Estimates for ideal, clean interfaces

Q: What does ML-predicted r²SCAN+rVV10 give for R3m InSe(0001) on Pnma LaYO3(110)?
A: The work of separation is 0.29 J/m².

Q: What does ML-predicted r²SCAN+rVV10 give for a ZrRh3(111)/MnPt(001) junction?
A: The work of separation is 4.22 J/m².

Task: estimate the ML-predicted r²SCAN+rVV10 result for an Ag(110)/Al(110) junction.
Answer: work of separation 2.52 J/m²

Q: What does ML-predicted r²SCAN+rVV10 give for a K2PtCl4(001)/BeS(110) junction?
A: The work of separation is 0.16 J/m².

Task: estimate the ML-predicted r²SCAN+rVV10 result for Pm-3m SmRh(111) on P42/mnm TaO2(100).
Answer: work of separation 2.2 J/m²

Q: What does ML-predicted r²SCAN+rVV10 give for Pbcn Mo2C(010) on P63mc MgTe(10-10) (remark: this method failed a lab check: work of separation)?
A: The work of separation is 1.7 J/m².

Task: estimate the ML-predicted r²SCAN+rVV10 result for a Pd7Se4(110)/Cu3Ge(001) junction.
Answer: work of separation 2.19 J/m²

Task: estimate the ML-predicted r²SCAN+rVV10 result for a CaO(100)/MgTe(11-20) junction.
Answer: work of separation 0.52 J/m²

Task: estimate the ML-predicted r²SCAN+rVV10 result for a Cu3Au(110)/orthorhombic BiVO4(010) junction (remark: this method failed a lab check: work of separation).
Answer: work of separation 1.12 J/m²

Task: estimate the ML-predicted r²SCAN+rVV10 result for a BaZnF4(010)/tetragonal BaTiO3(100) junction.
Answer: work of separation 1.12 J/m²

Q: What does ML-predicted r²SCAN+rVV10 give for a SrSb2O6(11-20)/Sm2O2S(0001) junction?
A: The work of separation is 1.63 J/m².

Q: What does ML-predicted r²SCAN+rVV10 give for a TmAu(110)/HfB12(110) junction?
A: The work of separation is 3.51 J/m².